Surrogate-model predictions

## film of Pnma Ni3B(010) on Pna21 ZnGeN2(100)
surrogate r²SCAN+rVV10 results
remark: this method failed a lab check: work of separation
work of separation: 2.9 J/m²

## film of P63/mcm Zr5Si3(10-10) on P4/mmm NbIr(100)
surrogate r²SCAN+rVV10 results
work of separation: 5.2 J/m²

## I-4 Ni3P(100) on Pm-3m ZrRh3(100)
surrogate r²SCAN+rVV10 results
work of separation: 4 J/m²

## film of R-3m Ba3As2O8(01-12) on R-3m KErS2(10-14)
surrogate r²SCAN+rVV10 results
work of separation: 0.6 J/m²

## film of Cmcm YGe3(010) on Fm-3m LaSe(100)
surrogate r²SCAN+rVV10 results
work of separation: 1.8 J/m²

## KBr(110) with a Cd(0001) overlayer
surrogate r²SCAN+rVV10 results
remark: this method failed a lab check: a work of adhesion's change between two substrates
work of separation: 0.3 J/m²

## P63/mmc Zr2InN(10-10) on Cmc21 MoP2(010)
surrogate r²SCAN+rVV10 results
work of separation: 2.4 J/m²

## film of Pm-3m TbMg(110) on Fd-3m LuRh2(100)
surrogate r²SCAN+rVV10 results
work of separation: 3.2 J/m²

## PdSi(011) with an Al(001) overlayer
surrogate r²SCAN+rVV10 results
remark: this method has passed no lab check, and failed one on pairs that react
work of separation: 2.3 J/m²

## film of Fm-3m SrS(100) on F-43m BeTe(100)
surrogate r²SCAN+rVV10 results
work of separation: 0.7 J/m²

## MoB(110) with a Mg(0001) overlayer
surrogate r²SCAN+rVV10 results
remark: this method has passed no lab check, and failed one on pairs that react
work of separation: 2.5 J/m²

## film of Im-3m Fe(110) on P-4m2 AlGaAs2(100) [zincblende (110)]
surrogate r²SCAN+rVV10 results
remark: this method failed a lab check: work of separation
work of separation: 2.5 J/m²

## film of Pnma CoB(110) on Pm-3m KMnF3(100)
surrogate r²SCAN+rVV10 results
remark: this method failed a lab check: work of separation
work of separation: 1.3 J/m²

## Pm-3m CoGa(110) on Cmcm ScSi(010)
surrogate r²SCAN+rVV10 results
work of separation: 2.6 J/m²

## P-3m1 Sb2Te(0001) on P-3m1 MgI2(0001)
surrogate r²SCAN+rVV10 results
remark: this method failed a lab check: work of separation
work of separation: 0.2 J/m²

## film of I4/mmm WSi2(001) on Pnma HfSi(210)
surrogate r²SCAN+rVV10 results
work of separation: 2.8 J/m²

## film of P6/mmm CoSn(0001) on Im-3m Cs(110)
surrogate r²SCAN+rVV10 results
work of separation: 0.9 J/m²

## film of Pm-3n Nb3Sn(111) on C2/c LuNbO4(22-1)
surrogate r²SCAN+rVV10 results
remark: this method failed a lab check: work of separation
work of separation: 1.7 J/m²

## film of P63/mmc Sr(0001) on R-3 Mo3Te4(10-11)
surrogate r²SCAN+rVV10 results
work of separation: 1.8 J/m²

## Fm-3m Ni(111) on P4/mmm MnPt(101)
surrogate r²SCAN+rVV10 results
work of separation: 3.9 J/m²

## film of P-4m2 AlInP2(100) [zincblende (110)] on P-1 Nb2Se9(001)
surrogate r²SCAN+rVV10 results
work of separation: 0.5 J/m²

## film of Pn-3m SiC2N4(110) on P-4m2 AlGaAs2(100) [zincblende (110)]
surrogate r²SCAN+rVV10 results
work of separation: 0.9 J/m²

## I4/mmm Pt2Si(112) on Im-3m Na(110)
surrogate r²SCAN+rVV10 results
work of separation: 2 J/m²

## film of C2/c LiTa3O8(010) on Pnma BaI2(001)
surrogate r²SCAN+rVV10 results
work of separation: 0.7 J/m²